Estimated by a model fitted to DFT

crystal & functional & remark & ideal work of separation [J m-2] \\
\hline
LaPb3 (110) (Pm-3m) on top of NiS (02-21) (R3m) & estimated r2SCAN+rVV10 & - & 1.87 \\
Zn (0001) (P63/mmc) on top of CdSe (0001)B (P63mc) & estimated r2SCAN+rVV10 & this method failed a lab check: work of separation & 0.79 \\
LaS (100) (Fm-3m) on top of InTe (100) (Fm-3m) & estimated r2SCAN+rVV10 & - & 1.19 \\
Cu2ZnGeTe4 (001) (I-4) on top of CaGeN2 (001) (I-42d) & estimated r2SCAN+rVV10 & - & 1.26 \\
InI (010) (Cmcm) on top of CdTe (110) (F-43m) & estimated r2SCAN+rVV10 & - & 0.25 \\
V2GaC (0001) (P63/mmc) on top of Pt (111) (Fm-3m) & estimated r2SCAN+rVV10 & - & 7.25 \\
Zr9S2 (101) (I41/amd) on top of Sr2NBr (10-14) (R-3m) & estimated r2SCAN+rVV10 & this method failed a lab check: work of separation & 1.49 \\
Pd (001)–rock salt-structured KCl (001) interface & estimated r2SCAN+rVV10 & this method failed a lab check: a work of adhesion's change between two substrates & 0.56 \\
Pm-3m TiIr3(111) on P21 Te2O5(001) & estimated r2SCAN+rVV10 & this method failed a lab check: work of separation & 1.76 \\
Pm-3m YAg(110) on F-43m CuCl(100) & estimated r2SCAN+rVV10 & this method failed a lab check: work of separation & 2.06 \\
ZrNi3 (0001) (P63/mmc) on top of PdCu3 (110) (Pm-3m) & estimated r2SCAN+rVV10 & - & 3.56 \\
HfGe2 (010) (Cmcm) on top of Sb2S3 (100) (Pnma) & estimated r2SCAN+rVV10 & this method failed a lab check: work of separation & 1.33 \\
C2/c BiO2(100) on Cmc21 Ca3Ti2O7(110) & estimated r2SCAN+rVV10 & - & 0.9 \\
NbPd3 (001) (I4/mmm) on top of Cr (100) (Im-3m) & estimated r2SCAN+rVV10 & - & 3.82 \\
Ag (111)–rhenium trioxide-structured ReO3 (110) interface & estimated r2SCAN+rVV10 & this method has passed no lab check, and failed one on pairs that react & 0.67 \\
P-6m2 WC(11-20) on P42/nmc ZrO2(001) & estimated r2SCAN+rVV10 & this method failed a lab check: work of separation & 2.24 \\
TiB2 (0001) (P6/mmm) on top of Au (111) (Fm-3m) & estimated r2SCAN+rVV10 & - & 4.7 \\
TiC (100) (Fm-3m) on top of In (101) (I4/mmm) & estimated r2SCAN+rVV10 & - & 1.58 \\
HfPdSn (100) (F-43m) on top of PbClF (001) (P4/nmm) & estimated r2SCAN+rVV10 & - & 0.78 \\
I41/amd Sn(110) on P-3m1 SrMg2N2(10-11) & estimated r2SCAN+rVV10 & this method failed a lab check: work of separation & 0.8 \\
PdCoO2 (0001) (R-3m) on top of Al5C3N (0001) (P63/mmc) & estimated r2SCAN+rVV10 & this method failed a lab check: work of separation & 3.38 \\
Sr2Nb5O9 (001) (P4/mmm) on top of SnF3 (100) (Fm-3m) & estimated r2SCAN+rVV10 & this method failed a lab check: work of separation & 2.79 \\
TaB2 (0001) (P6/mmm) on top of V5Si3 (101) (I4/mcm) & estimated r2SCAN+rVV10 & - & 5.02 \\
Sb (0001) (R-3m) on top of LuPd (110) (Pm-3m) & estimated r2SCAN+rVV10 & - & 1.41 \\
Tb (10-10) (P63/mmc) on top of NbRu (101) (P4/mmm) & estimated r2SCAN+rVV10 & - & 3.33 \\
Ni3B (001) (Pnma) on top of CdCl2 (0001) (R-3m) & estimated r2SCAN+rVV10 & this method failed a lab check: work of separation & 0.43 \\
Mo5Si3 (101) (I4/mcm) on top of FeP2 (010) (Pnnm) & estimated r2SCAN+rVV10 & this method failed a lab check: work of separation & 3.6 \\
Cmcm YGe(001) on Fm-3m Li2Se(111) & estimated r2SCAN+rVV10 & this method failed a lab check: work of separation & 0.77 \\
V3Sb (111) (Pm-3n) on top of Be (0001) (P63/mmc) & estimated r2SCAN+rVV10 & - & 3.58 \\
MnPt (001) (P4/mmm) on top of Rb2Se3 (010) (Cmc21) & estimated r2SCAN+rVV10 & this method failed a lab check: work of separation & 1.33 \\
I4/mmm TiAl3(001) on C2/m Al2O3(100) & estimated r2SCAN+rVV10 & this method failed a lab check: work of separation & 0.62 \\
P42/mnm IrO2(100) on C2/c SrAl4O7(001) & estimated r2SCAN+rVV10 & this method failed a lab check: work of separation & 2.25 \\